Machine-learning estimates, not calculations

At the estimated HSE06 level, chlorine in place of one oxygen atom paired with a copper interstitial in litharge-type SnO shows a binding energy when E_F lies at mid-gap of -0.16 eV.
At the estimated HSE06 level, a complex of Be at a Si site and an extra, interstitial H atom in α-quartz SiO2 shows a binding energy (positive if they attract) (Fermi level at mid-gap) of 3.97 eV.
According to surrogate HSE06, a P atom occupying a C site paired with substitutional Sb on the Si sublattice in 4H-SiC has a binding energy at E_F = the conduction band's bottom of 0.18 eV.
At the ML-estimated HSE06 level, the first-neighbour pair formed by the Ti-on-Y substitution and the W_Y substitutional defect in bixbyite Y2O3 shows a binding energy (positive if they attract) (Ti_Y(+1) + W_Y(+3) → Ti_Y–W_Y(+4)) of -0.15 eV.
According to ML-HSE06, interstitial O beside a B atom occupying a Hf site in HfZrO4 in Pc (an ordered alloy) has a binding energy for B_Hf(0) + O_i(+2) → B_Hf–O_i(+2) of 1.63 eV.
At the ML-estimated HSE06 level, Al substituting for Ga and a single Mn atom replacing Ga side by side in beta-Ga2O3 in C2/m shows a neutral binding energy of 0.02 eV.
According to ML-estimated HSE06, P substituting for Hf beside F replacing an O atom in monoclinic HfO2 in P21/c has a binding energy (positive if they attract) (between neutral defects) of 2.25 eV.
According to ML-predicted HSE06, the nearest-neighbour configuration of In occupying one Ga site and one Cr atom in an interstitial position in zinc-blende GaAs has a binding energy of the complex formed via In_Ga(0) + Cr_i(+2) → In_Ga–Cr_i(+2) of 0.05 eV.
At the ML-HSE06 level, the nearest-neighbour configuration of an extra Mn atom between lattice sites and the Fe interstitial in wurtzite GaN shows a binding energy (positive if they attract) (Fe_i(0) + Mn_i(0) → Fe_i–Mn_i(0)) of 0.64 eV.
According to ML-HSE06, interstitial F next to interstitial Li in Ge-I has a binding energy with pair and constituents neutral of 1.3 eV.
According to estimated HSE06, a single Ta atom replacing B directly beside the Ni interstitial in cubic BN has a complex binding energy, Ta_B(-1) + Ni_i(0) → Ta_B–Ni_i(-1) of 2.45 eV.
According to ML-predicted HSE06, a complex of Nb at a site normally held by Sr and As at a site normally held by O at nearest-neighbour separation in tetragonal SrTiO3 has an equilibrium binding energy at mid-gap of 0.68 eV.